orthorhombic strontium zirconate (001)/hexagonal silver cobalt oxide (0001) / ML-r²SCAN+rVV10 (remark: this method failed a lab check) / interface separation energy: 1.3 J m⁻²
Ga0.9375In0.0625As/Si0.28125Ge0.65625Sn0.0625 interface on a (110) InAs substrate / ML-HSE06 + spin-orbit coupling (remark: this method failed a lab check) / valence band step from Si0.28125Ge0.65625Sn0.0625 to In0.0625Ga0.9375As: -0.3 eV
zirconium silicon telluride/tungsten diselenide monolayer / ML-r²SCAN+rVV10 / unrelaxed work of separation W_sep: 0.3 J m⁻²
BiGa0.25Al0.75O3/potassium tantalate interface on a (001) BiAl0.75Ga0.25O3 substrate / an ML model of a dielectric-dependent hybrid + spin-orbit coupling (remark: this method failed a lab check) / valence band step from KTaO3 to BiAl0.75Ga0.25O3: 1.1 eV
amorphous SiZrOxNy (Si:Zr = 92:8, O:N = 7:93) / ML-r²SCAN+rVV10 (remark: a learned potential made the glass) / formation energy per atom: -1.2 eV atom⁻¹
rhombohedral CoPtSi4 [R-3m, rhombohedral] / ML-r2SCAN / predicted band gap Eg: 0.0 eV
CaCd2As2 [Pnma] / ML-r2SCAN (remark: without LO-TO splitting) / highest phonon wavenumber at q = 0 (without LO–TO splitting): 220 cm⁻¹
rhombohedral LiAlO2 [R-3m, rhombohedral] / ML-HSE06 / predicted band gap Eg: 8.5 eV
tetragonal TiMoAl6 [P4/mmm, tetragonal], Ti_Al + Al_Ti antisite pair, charge: 0 / ML-r2SCAN / antisite pair formation energy (nearby sites): 1.6 eV
chromium phosphide/a-Al2O3 / ML-r2SCAN (remark: a learned potential made the glass; this method failed a lab check) / Φm,eff: 4.5 eV
iridium oxide (110)/indium monoselenide monolayer / ML-r²SCAN+rVV10 with HSE06 band edges (remark: this method failed a lab check) / Schottky barrier to the conduction band: 1.0 eV
amorphous Y39Al36Si13Sc12 oxide / ML-HSE06 (remark: a learned potential made the glass) / predicted band gap including tail states: 5.4 eV
Ti4VMn3 [I4/mmm], (100) surface / ML-r2SCAN / Ead of S using r²SCAN: -3.7 eV
gallium phosphide (100) with a hafnium nitride overlayer / ML-r2SCAN / interface energy: 1.2 J m⁻²
amorphous Al49Fe29B22 oxynitride with 36% N / ML-r²SCAN+rVV10 (remark: a learned potential made the glass) / density: 3.4 g/cm^3
calcium(111)/Mo-terminated molybdenum diboride (0001) stack / ML-r²SCAN+rVV10 (remark: this method failed a lab check) / work of interfacial separation per unit area: 2.4 J m⁻²